Learned estimates of DFT results

ML-r²SCAN+rVV10 run on NiSr2P2 in C2/m finished: resistivity–mean free path product (ρλ) = 33.2 ×10⁻¹⁶ Ω m²
ML-DFT (r2SCAN) run on Mg5Au2Sc4 in P2/m finished: minimum plasma frequency = 2.88 eV
ML-DFT (r2SCAN) run on W2Ag3CuV4N4 in P4mm finished: energy advantage of parallel spin alignment over the best alternative arrangement = -4 meV per magnetic atom
ML-r²SCAN+SOC run on Ni4Zn3Mg7O14 in Pmmm finished: spin-splitting parameter α of the valence band = 0.0000 eV Å